Estimates for ideal, clean interfaces

ZnSe₂(110) deposited on RbCaF₃(110) by estimated r²SCAN+rVV10 -> work of separation 0.9 J m⁻²
Immm K2PtS2(001) on I4/mmm Na2HgO2(110) by estimated r²SCAN+rVV10 -> work of separation 0.4 J m⁻²